Estimated by a model fitted to DFT

## P63/mcm Y5Ge3(0001) on R-3m Bi2Se3(0001)
ML-estimated r2SCAN+rVV10 results
remark: this method failed a lab check: work of separation
work of separation: 2.48 J/m²

## Ir(111) on Nb2C(01−11) (anti-CdI2 structure)
ML-estimated r2SCAN+rVV10 results
remark: this method has passed no lab check, and failed one on pairs that react
work of separation: 4.9 J/m²

## Im-3m Mo(110) on I4/mmm HfH2(101)
ML-estimated r2SCAN+rVV10 results
work of separation: 3.62 J/m²

## Imma BaAg2(121) on P6/mmm HfB2(10-11)
ML-estimated r2SCAN+rVV10 results
work of separation: 2 J/m²

## Fd-3m ZnGa2O4(100) on Fm-3m LiI(110)
ML-estimated r2SCAN+rVV10 results
work of separation: 0.98 J/m²

## tetragonal Ti5Te4 (100)/trigonal BaMg2As2 (0001) junction
ML-estimated r2SCAN+rVV10 results
remark: this method failed a lab check: work of separation
work of separation: 0.38 J/m²

## P-31m Ta2N(10-10) on F-43m SiC(110)
ML-estimated r2SCAN+rVV10 results
remark: this method failed a lab check: work of separation
work of separation: 3.79 J/m²

## cubic ZnS (110)/cubic RbF (100) junction
ML-estimated r2SCAN+rVV10 results
work of separation: 0.24 J/m²

## Ce(001) on CaZrO3(001) (orthorhombic perovskite structure)
ML-estimated r2SCAN+rVV10 results
remark: this method failed a lab check: a work of adhesion's change between two substrates
work of separation: 1.62 J/m²

## cubic YbHg (110)/trigonal SrMg2As2 (0001) junction
ML-estimated r2SCAN+rVV10 results
remark: this method failed a lab check: work of separation
work of separation: 1.27 J/m²

## tetragonal CuMnAs (001)/cubic YRh2 (111) junction
ML-estimated r2SCAN+rVV10 results
work of separation: 3.32 J/m²

## Cmcm NiB(010) on Fm-3m MnO(100)
ML-estimated r2SCAN+rVV10 results
remark: this method failed a lab check: work of separation
work of separation: 1.29 J/m²

## P42/mnm GeO2(110) on P-62m SrAs(10-10)
ML-estimated r2SCAN+rVV10 results
work of separation: 1.61 J/m²

## Cd (0001) on a N-ended tungsten carbide-type TaN (0001) substrate
ML-estimated r2SCAN+rVV10 results
remark: this method has passed no lab check, and failed one on pairs that react
work of separation: 1.53 J/m²

## I41md NbP(101) on Fd-3m NdMg2(110)
ML-estimated r2SCAN+rVV10 results
work of separation: 2.91 J/m²

## orthorhombic TaB (111)/cubic Ir2P (100) junction
ML-estimated r2SCAN+rVV10 results
work of separation: 6.04 J/m²